Output of a DFT surrogate:

When a-Al-B-Mg-O (cation ratio Al:B:Mg = 39:36:25) is calculated with ML-r²SCAN+rVV10 (remark: a learned potential made the glass), the energy of formation from the elements is -2.93 eV per atom.

We ran ML-r²SCAN+rVV10 on amorphous Na-doped SiO2 (4 cation % Na) (remark: a learned potential made the glass) and found that its energy of formation from the elements is -2.96 eV per atom.

We ran ML-r2SCAN on cobalt-silicon-phosphorus metallic glass (63 at.% Co, 9 at.% Si and 28 at.% P) (remark: a learned potential made the glass) and found that its energy of formation from the elements is -0.26 eV per atom.

When cobalt-boron metallic glass (81 at.% Co and 19 at.% B) is calculated with ML-r2SCAN (remark: a learned potential made the glass), the energy of formation from the elements is 0.05 eV per atom.

When amorphous Fe84Hf12B4 is calculated with ML-r2SCAN (remark: a learned potential made the glass), the energy of formation from the elements is 0.07 eV per atom.

We ran ML-r²SCAN+rVV10 on amorphous Ta63Te37 oxide (remark: a learned potential made the glass) and found that its energy of formation from the elements is -2.37 eV per atom.

When amorphous B75Ta16Al9 oxide is calculated with ML-r²SCAN+rVV10 (remark: a learned potential made the glass), the energy of formation from the elements is -2.66 eV per atom.

We ran ML-r2SCAN on amorphous nickel-germanium-boron (34 at.% Ni, 32 at.% Ge and 34 at.% B) (remark: a learned potential made the glass) and found that its energy of formation from the elements is 0.13 eV per atom.

When amorphous Ge19In21Ti60 is calculated with ML-r²SCAN+rVV10 (remark: a learned potential made the glass), the energy of formation from the elements is -0.22 eV per atom.

When amorphous germanium-tellurium-selenium (5 at.% Ge, 53 at.% Te and 42 at.% Se) is calculated with ML-r²SCAN+rVV10 (remark: a learned potential made the glass), the energy of formation from the elements is 0.08 eV per atom.

When a-(Hf0.61Ti0.39)O2 is calculated with ML-r²SCAN+rVV10 (remark: a learned potential made the glass), the energy of formation from the elements is -3.57 eV per atom.

When amorphous Fe73B12C9Cr6 is calculated with ML-r2SCAN (remark: a learned potential made the glass), the energy of formation from the elements is 0.14 eV per atom.

We ran ML-r²SCAN+rVV10 on a-Ti-Zr-B-O (cation ratio Ti:Zr:B = 43:41:16) (remark: a learned potential made the glass) and found that its energy of formation from the elements is -3.33 eV per atom.

We ran ML-r²SCAN+rVV10 on a-Ti-Al-O (cation ratio Ti:Al = 68:32) (remark: a learned potential made the glass) and found that its energy of formation from the elements is -3.27 eV per atom.

We ran ML-r²SCAN+rVV10 on amorphous Al95Co5 oxide (remark: a learned potential made the glass) and found that its energy of formation from the elements is -3.17 eV per atom.

When amorphous Mo50La33Nb17 oxide is calculated with ML-r²SCAN+rVV10 (remark: a learned potential made the glass), the energy of formation from the elements is -2.89 eV per atom.

We ran ML-r²SCAN+rVV10 on amorphous germanium-tellurium-selenium (54 at.% Ge, 12 at.% Te and 34 at.% Se) (remark: a learned potential made the glass) and found that its energy of formation from the elements is -0.04 eV per atom.

We ran ML-r2SCAN on amorphous Fe52B32Ta16 (remark: a learned potential made the glass) and found that its energy of formation from the elements is -0.06 eV per atom.

We ran ML-r²SCAN+rVV10 on amorphous Nb/Si-doped SrO (7 cation % Nb and 3 cation % Si) (remark: a learned potential made the glass) and found that its energy of formation from the elements is -2.99 eV per atom.

When amorphous molybdenum-cobalt-aluminum-tellurium (25 at.% Mo, 20 at.% Co, 17 at.% Al and 38 at.% Te) is calculated with ML-r2SCAN (remark: a learned potential made the glass), the energy of formation from the elements is -0.05 eV per atom.

We ran ML-r²SCAN+rVV10 on amorphous Ba/B-doped SiO2 (10 cation % Ba and 8 cation % B) (remark: a learned potential made the glass) and found that its energy of formation from the elements is -2.98 eV per atom.

We ran ML-r²SCAN+rVV10 on amorphous La76Te24 oxynitride with 43% N (remark: a learned potential made the glass) and found that its energy of formation from the elements is -2.35 eV per atom.

We ran ML-r²SCAN+rVV10 on a-Hf25.4Si9.9O53.1N11.7 (remark: a learned potential made the glass) and found that its energy of formation from the elements is -3.11 eV per atom.

When amorphous Hf43Ti25Al23Cr9 oxide is calculated with ML-r²SCAN+rVV10 (remark: a learned potential made the glass), the energy of formation from the elements is -3.40 eV per atom.

When amorphous In32Hf13Te55 is calculated with ML-r²SCAN+rVV10 (remark: a learned potential made the glass), the energy of formation from the elements is -0.42 eV per atom.

When amorphous gallium-silicon-tellurium-sulfur (22 at.% Ga, 44 at.% Si, 25 at.% Te and 9 at.% S) is calculated with ML-r²SCAN+rVV10 (remark: a learned potential made the glass), the energy of formation from the elements is -0.05 eV per atom.

We ran ML-r²SCAN+rVV10 on a-Al21.7Si19.3O34.8N24.2 (remark: a learned potential made the glass) and found that its energy of formation from the elements is -2.25 eV per atom.

When amorphous Sr62Ge38 oxide is calculated with ML-r²SCAN+rVV10 (remark: a learned potential made the glass), the energy of formation from the elements is -2.66 eV per atom.

When amorphous hafnium-boron-carbon (45 at.% Hf, 37 at.% B and 18 at.% C, density 2.273 g/cm³) is calculated with ML-r²SCAN+rVV10 (remark: a learned potential made the glass), the energy of formation from the elements is -0.44 eV per atom.

We ran ML-r²SCAN+rVV10 on amorphous germanium-silicon-tellurium (32 at.% Ge, 12 at.% Si and 56 at.% Te) (remark: a learned potential made the glass) and found that its energy of formation from the elements is 0.05 eV per atom.

We ran ML-r²SCAN+rVV10 on amorphous Si44Ba33Zr23 oxide (remark: a learned potential made the glass) and found that its energy of formation from the elements is -3.30 eV per atom.

When amorphous germanium-antimony-tellurium (27 at.% Ge, 11 at.% Sb and 62 at.% Te) is calculated with ML-r²SCAN+rVV10 (remark: a learned potential made the glass), the energy of formation from the elements is 0.05 eV per atom.